{"formula": "AgVSe2F2", "sg": "P21/m", "xc": "ML-r²SCAN+SOC", "valence spin splitting coefficient α [eV Å]": 0.0000}
{"formula": "KLiHfF6", "sg": "P-31c", "xc": "ML-r²SCAN+SOC", "valence spin splitting coefficient α [eV Å]": 0.0000}
{"formula": "ZnP2Au2I2Cl16", "sg": "P63/mmc", "xc": "ML-r²SCAN+SOC", "valence spin splitting coefficient α [eV Å]": 0.0000}
{"formula": "Li6MoN4", "sg": "P42/nmc", "xc": "ML-r²SCAN+SOC", "valence spin splitting coefficient α [eV Å]": 0.0000}
{"formula": "SrAgAuSe2", "sg": "C2/m", "xc": "ML-r²SCAN+SOC", "valence spin splitting coefficient α [eV Å]": 0.0000}
{"formula": "Ag2TeBr6", "sg": "R-3", "xc": "ML-r²SCAN+SOC", "valence spin splitting coefficient α [eV Å]": 0.0000}
{"formula": "Cs3Bi2Ta3O12", "sg": "R-3m", "xc": "ML-r²SCAN+SOC", "valence spin splitting coefficient α [eV Å]": 0.0000}
{"formula": "FrSnI3", "sg": "Pm-3m", "xc": "ML-r²SCAN+SOC", "valence spin splitting coefficient α [eV Å]": 0.0000}
{"formula": "ZnGa2Te3Se", "sg": "P-1", "xc": "ML-r²SCAN+SOC", "valence spin splitting coefficient α [eV Å]": 0.2565}
{"formula": "UO3", "sg": "P-1", "xc": "ML-r²SCAN+SOC", "valence spin splitting coefficient α [eV Å]": 0.0000}
{"formula": "CsAl3ZnP4", "sg": "Pa-3", "xc": "ML-r²SCAN+SOC", "valence spin splitting coefficient α [eV Å]": 0.0000}
{"formula": "Ge10H13FN4O3", "sg": "P-1", "xc": "ML-r²SCAN+SOC", "valence spin splitting coefficient α [eV Å]": 0.0000}
{"formula": "NaIF2", "sg": "P63/mmc", "xc": "ML-r²SCAN+SOC", "valence spin splitting coefficient α [eV Å]": 0.0000}
{"formula": "Sr3Y2O6", "sg": "P-1", "xc": "ML-r²SCAN+SOC", "valence spin splitting coefficient α [eV Å]": 0.0000}
{"formula": "At3H12C12I3N2", "sg": "P21/m", "xc": "ML-r²SCAN+SOC", "valence spin splitting coefficient α [eV Å]": 0.0000}
{"formula": "Ba2CaV2O8", "sg": "R-3m", "xc": "ML-r²SCAN+SOC", "valence spin splitting coefficient α [eV Å]": 0.0000}
{"formula": "BaCaSiS4", "sg": "P21/m", "xc": "ML-r²SCAN+SOC", "valence spin splitting coefficient α [eV Å]": 0.0000}
{"formula": "C18H14GaCl2PS", "sg": "P-1", "xc": "ML-r²SCAN+SOC", "valence spin splitting coefficient α [eV Å]": 0.0000}
{"formula": "AgLi2ICl2", "sg": "P21/m", "xc": "ML-r²SCAN+SOC", "valence spin splitting coefficient α [eV Å]": 0.0000}
{"formula": "La3BiO6", "sg": "I213", "xc": "ML-r²SCAN+SOC", "valence spin splitting coefficient α [eV Å]": 0.0824}
{"formula": "C4H4CdAs6S4", "sg": "C2/c", "xc": "ML-r²SCAN+SOC", "valence spin splitting coefficient α [eV Å]": 0.0000}
{"formula": "Sr2InGaS5", "sg": "Cmc21", "xc": "ML-r²SCAN+SOC", "valence spin splitting coefficient α [eV Å]": 0.0880}
{"formula": "BaSnS4", "sg": "P-3m1", "xc": "ML-r²SCAN+SOC", "valence spin splitting coefficient α [eV Å]": 0.0000}
{"formula": "La2PtO4I2", "sg": "P-1", "xc": "ML-r²SCAN+SOC", "valence spin splitting coefficient α [eV Å]": 0.0000}
{"formula": "Ge2OSe", "sg": "Pmc21", "xc": "ML-r²SCAN+SOC", "valence spin splitting coefficient α [eV Å]": 0.1120}
{"formula": "BaMoSe4", "sg": "P21/m", "xc": "ML-r²SCAN+SOC", "valence spin splitting coefficient α [eV Å]": 0.0000}
{"formula": "In3S3Br3", "sg": "P32", "xc": "ML-r²SCAN+SOC", "valence spin splitting coefficient α [eV Å]": 0.1585}
{"formula": "CaZnS2", "sg": "P-4m2", "xc": "ML-r²SCAN+SOC", "valence spin splitting coefficient α [eV Å]": 0.0978}
{"formula": "CsRb2Sc2AlF12", "sg": "P-1", "xc": "ML-r²SCAN+SOC", "valence spin splitting coefficient α [eV Å]": 0.0000}
{"formula": "RbUO3Br", "sg": "P21/m", "xc": "ML-r²SCAN+SOC", "valence spin splitting coefficient α [eV Å]": 0.0000}
{"formula": "Zn2Al3Sb3Te2", "sg": "Imm2", "xc": "ML-r²SCAN+SOC", "valence spin splitting coefficient α [eV Å]": 0.1474}
{"formula": "C7H13N5", "sg": "P-1", "xc": "ML-r²SCAN+SOC", "valence spin splitting coefficient α [eV Å]": 0.0000}